# Machine-learning estimates

formula & method & specific mass [g/cm3] \\
\hline
melt-quenched amorphous As$_{33}$Ga$_{13}$S$_{39}$Sb$_{15}$ & an ML model of a learned potential & 4.2 \\
melt-quenched amorphous As$_{16}$Ge$_{13}$Te$_{71}$ & an ML model of a learned potential & 5.4 \\
melt-quenched amorphous Ge$_{3}$Si$_{10}$Te$_{87}$ & an ML model of a learned potential & 5.3 \\
melt-quenched amorphous Ga$_{8}$S$_{76}$Si$_{16}$ & an ML model of a learned potential & 2.0 \\